formula  space group  functional  result
Mn₂SiTeF₆  C2  ML-r2SCAN+U  F_vib including zero-point energy at 200 K 36.4 meV per atom
BaMgTe₂O₆  Pnma  ML-r²SCAN  formation energy with SOC -1.97 eV per atom
V₁₄Mn₇Ti₅Si₄₃  Immm  ML-r²SCAN  minimum plasma frequency 1.07 eV
Cd₂ZnMgTe₂Se₂  P1̄  ML-r2SCAN and r2SCAN+rVV10  largest ωLO among the polar modes 301 cm^-1